Source of all values: a machine-learned model estimating the named method's output, not calculations or measurements. Some random noise has been added.

The surrogate HSE06 data give the binding energy E$_b$ for neutral defects (isolated defects minus complex) for interstitial N next to interstitial Ti in monoclinic ZrO2 (P21/c) as 4.7 eV.
The entry for a complex of a vacancy on the O sublattice and substitutional Ca on the Si site in quartz (silicon dioxide) (P3_221) records the surrogate HSE06 complex binding energy (neutral pair from neutral constituents, positive means attraction) as 6.1 eV.
Property: E_bind for neutral defects (positive if bound); system: the P_Te–Si_Te center in cubic CdTe; surrogate HSE06 value: 0.0 eV.
The surrogate HSE06 functional places the complex binding energy (neutral defects, energy cost of separating the pair) for C on As's site next to interstitial Cl in zinc-blende AlAs (F-43m) at 0.9 eV.
